Crystal; Symmetry; Case; Functional; Remark; Result
CdGa2Se4; Pnma; -; ML-r²SCAN; -; compression modulus 38.7 GPa
sodium antimony disulfide(0 0 1) surface; C2/c, #15; -; ML-r²SCAN; -; surface energy per unit area 0.23 J/m^2
amorphous Ba61Si31Ta8 oxynitride with 15% N; -; -; ML-HSE06; a learned potential made the glass; predicted bandgap with tail states 3.85 eV
Nb3Ba on amorphous Al2O3; -; -; ML-r²SCAN; "a learned potential made the glass; this method failed a lab check"; effective gate work function φ_m,eff 3.29 eV
amorphous Ti42Zr34Y24 oxide; -; -; ML-r²SCAN with HSE06's shift; "a learned potential made the glass; this method failed a lab check"; predicted optical gap E_opt from Tauc extrapolation 4.35 eV
cadmium(II) oxide; P63mc, #186; Ag_Cd defect, optimal growth conditions for forming the defect; ML-r²SCAN with HSE06 band edges; further charges may be stable; formation energy with the Fermi level at midgap 1.67 eV
Cu3TaSe4 (110) (P-43m) with a Ba2PbO4 (112) (I4/mmm) overlayer; -; -; ML-r²SCAN+rVV10; this method failed a lab check; interfacial work of separation 0.99 J/m^2
Ca2N contact to α-Ga2O3 (0001); -; -; ML-r²SCAN with HSE06 band edges; this method failed a lab check; electron injection barrier 0.05 eV